Estimates for ideal, clean interfaces

compound; theory; remark; W_sep [J/m2]
CrB4 (001) [Pnnm]/Pb (111) [Fm-3m] interface; ML-predicted r²SCAN+rVV10; -; 2.02
P63/mmc Ti3Al(0001) on P21/c MoO2(010); ML-predicted r²SCAN+rVV10; -; 4.35
W (111) [Pm-3n]/ZnO (10-10) [P6_3mc] interface; ML-predicted r²SCAN+rVV10; this method failed a lab check: work of separation; 2.75
Pnnm FeSe2(001) on Pnma LaRhO3(110); ML-predicted r²SCAN+rVV10; -; 1.56
Pm-3m MgAu(110) on P-4m2 Si3Ge(112) [diamond structure (110)]; ML-predicted r²SCAN+rVV10; this method failed a lab check: work of separation; 2.04
Ti2InN (0001) [P6_3/mmc]/Na3P (0001) [P6_3/mmc] interface; ML-predicted r²SCAN+rVV10; this method failed a lab check: work of separation; 0.82
PdHg (110) [P4/mmm]/Si (111) [Fd-3m] interface; ML-predicted r²SCAN+rVV10; this method failed a lab check: work of separation; 2.33
RuAl2 (001) [Fddd]/SrTiO3 (110) [Pm-3m] interface; ML-predicted r²SCAN+rVV10; -; 1.34
I-4 Ni3P(110) on Pm-3m Ni3Si(110); ML-predicted r²SCAN+rVV10; -; 3.64
Pb (111) [Fm-3m]/B6As (01-12) [R-3m] interface; ML-predicted r²SCAN+rVV10; this method failed a lab check: work of separation; 1.51
Al (110) [Fm-3m]/Y3Ge5 (001) [Fdd2] interface; ML-predicted r²SCAN+rVV10; -; 1.69
Ni2B (110) [I4/mcm]/PdGa (111) [P2_13] interface; ML-predicted r²SCAN+rVV10; -; 3.99